A fitted model's guesses for possibly hypothetical materials.

## Na4Sc3Si3O12I in P-43n, cubic
ML-r2SCAN results
remark: without LO-TO splitting
top optical phonon: 1029 cm⁻¹

## Sr2ZnSi2O7 in P-42_1m, tetragonal
ML-r2SCAN results
remark: without LO-TO splitting
top optical phonon: 1016 cm⁻¹

## KH2As10O8S4 in P-1
ML-r2SCAN results
remark: without LO-TO splitting
top optical phonon: 2338 cm⁻¹

## Ca3Mg2Cd6Cu2P8 in P1, triclinic
ML-r2SCAN results
remark: without LO-TO splitting
top optical phonon: 337 cm⁻¹

## LaNbO4 in P2_1/c, monoclinic
ML-r2SCAN results
remark: without LO-TO splitting
top optical phonon: 836 cm⁻¹

## SiGeSb2S6 in P1, triclinic
ML-r²SCAN+rVV10 results
remark: without LO-TO splitting
top optical phonon: 547 cm⁻¹

## Sr3Cr4SnO11 in Cc
ML-r²SCAN+U results
remark: without LO-TO splitting
top optical phonon: 725 cm⁻¹

## KF·2H2O in Pmc2_1, orthorhombic
ML-r²SCAN+rVV10 results
remark: without LO-TO splitting
top optical phonon: 3696 cm⁻¹

## PdCr2Te4 in C2/m
ML-r2SCAN results
remark: without LO-TO splitting
top optical phonon: 228 cm⁻¹

## Ca2AgO3 in P-1
ML-r2SCAN results
remark: without LO-TO splitting
top optical phonon: 523 cm⁻¹

## La(SO4)Cl in P2_1/c, monoclinic
ML-r2SCAN results
remark: without LO-TO splitting
top optical phonon: 1228 cm⁻¹

## Y2NiCl8 in C2/m
ML-r²SCAN+U results
remark: without LO-TO splitting
top optical phonon: 321 cm⁻¹

## CrVWO6 in P4_2nm, tetragonal
ML-r²SCAN+U+rVV10 results
remark: without LO-TO splitting
top optical phonon: 828 cm⁻¹

## BeMn2F6 in P2/m, monoclinic
ML-r²SCAN+U results
remark: without LO-TO splitting
top optical phonon: 811 cm⁻¹

## Sr3AlHTe4 in Pnma, orthorhombic
ML-r2SCAN results
remark: without LO-TO splitting
top optical phonon: 958 cm⁻¹

## C9H13NO10 in P-1, triclinic
ML-HSE06 results
remark: without LO-TO splitting
top optical phonon: 3579 cm⁻¹

## Si(AsO4)F in C2/m
ML-r2SCAN results
remark: without LO-TO splitting
top optical phonon: 1076 cm⁻¹

## Ca3Sc6ZnO13 in Pm
ML-PBE0 results
remark: without LO-TO splitting
top optical phonon: 689 cm⁻¹

## Ba3SrSb2O9 in P-1, triclinic
ML-r2SCAN results
remark: without LO-TO splitting
top optical phonon: 742 cm⁻¹

## C26H36N2O10Zn in C2
ML-r²SCAN+rVV10 results
remark: without LO-TO splitting
top optical phonon: 3474 cm⁻¹

## Ba7ZrSCl6O5 in R3m
ML-r2SCAN results
remark: without LO-TO splitting
top optical phonon: 577 cm⁻¹

## CaMn(PO4)2 in P-3, trigonal
ML-r²SCAN+U results
remark: without LO-TO splitting
top optical phonon: 1173 cm⁻¹

## AgAlSiS4 in I-4
ML-r²SCAN+rVV10 results
remark: without LO-TO splitting
top optical phonon: 538 cm⁻¹

## BaCu3BSe4 in P4_12_12, tetragonal
ML-r2SCAN results
remark: without LO-TO splitting
top optical phonon: 591 cm⁻¹